SiC (100) (F-43m)/tetragonal NaMgAs (001) interface / ML-r2SCAN+rVV10 (remark: this method failed a lab check) / ideal work of separation (W<sub>sep</sub>) 1.44 J/m^2
X<sub>1</sub>-La<sub>2</sub>SiO<sub>5</sub> (100)/sulvanite-type Cu<sub>3</sub>VSe<sub>4</sub> (110) interface / ML-r2SCAN+rVV10 (remark: this method failed a lab check) / ideal work of separation (W<sub>sep</sub>) 0.89 J/m^2
Pm-3m ScPd3(100) on P63/mmc Ru(0001) / ML-r2SCAN+rVV10 (remark: this method failed a lab check) / ideal work of separation (W<sub>sep</sub>) 4.31 J/m^2
cubic GaAs (111)B/hexagonal BaAgP (0001) interface / ML-r2SCAN+rVV10 (remark: this method failed a lab check) / ideal work of separation (W<sub>sep</sub>) 1.38 J/m^2
trigonal MgI<sub>2</sub> (0001)/B1 NaI (100) interface / ML-r2SCAN+rVV10 (remark: this method failed a lab check) / ideal work of separation (W<sub>sep</sub>) 0.17 J/m^2
rhombohedral Ti<sub>5</sub>Al<sub>2</sub>C<sub>3</sub> (0001)/half-Heusler LiAlSi (110) interface / ML-r2SCAN+rVV10 (remark: this method failed a lab check) / ideal work of separation (W<sub>sep</sub>) 3.10 J/m^2
cubic RbH (110)/rhombohedral GeSb<sub>2</sub>Te<sub>4</sub> (0001) interface / ML-r2SCAN+rVV10 (remark: this method failed a lab check) / ideal work of separation (W<sub>sep</sub>) 0.25 J/m^2
monoclinic Pt<sub>6</sub>Si<sub>5</sub> (001)/β-ThCl<sub>4</sub> (101) interface / ML-r2SCAN+rVV10 (remark: this method failed a lab check) / ideal work of separation (W<sub>sep</sub>) 0.51 J/m^2
rhombohedral Bi (01-12)/hexagonal Ru (0001) interface / ML-r2SCAN+rVV10 (remark: this method failed a lab check) / ideal work of separation (W<sub>sep</sub>) 2.23 J/m^2
tetragonal MoSi<sub>2</sub> (110)/cubic LuNiSb (110) interface / ML-r2SCAN+rVV10 (remark: this method failed a lab check) / ideal work of separation (W<sub>sep</sub>) 2.72 J/m^2
bcc Li (100)/NaCl-type NdS (100) interface / ML-r2SCAN+rVV10 (remark: this method failed a lab check) / ideal work of separation (W<sub>sep</sub>) 0.81 J/m^2
P-62m SrP(10-10) on I4/mmm La2O2Te(102) / ML-r2SCAN+rVV10 (remark: this method failed a lab check) / ideal work of separation (W<sub>sep</sub>) 1.02 J/m^2
orthorhombic Cu<sub>3</sub>Ge (001)/hexagonal TaB<sub>2</sub> (10-11) interface, fit 3 / ML-r2SCAN+rVV10 (remark: this method failed a lab check) / ideal work of separation (W<sub>sep</sub>) 2.18 J/m^2
tetragonal Sn (100)/monoclinic As<sub>2</sub>Te<sub>3</sub> (001) interface / ML-r2SCAN+rVV10 (remark: this method failed a lab check) / ideal work of separation (W<sub>sep</sub>) 0.50 J/m^2
hcp Os (10-10)/trigonal CaMg<sub>2</sub>Sb<sub>2</sub> (0001) interface / ML-r2SCAN+rVV10 (remark: this method failed a lab check) / ideal work of separation (W<sub>sep</sub>) 2.44 J/m^2
hexagonal NbAu<sub>2</sub> (11-20)/tetragonal WO<sub>3</sub> (001) interface / ML-r2SCAN+rVV10 (remark: this method failed a lab check) / ideal work of separation (W<sub>sep</sub>) 1.48 J/m^2